Approximate values from a learned model for possibly hypothetical materials (not first-principles results):

Within ML-HSE06 + spin-orbit coupling, the GaSb/AlP0.375Sb0.625 heterojunction on a (001) In0.375Al0.625As substrate (remark: this method failed a lab check) is found to have an Ev(first layer) - Ev(second layer) of 0.9 eV.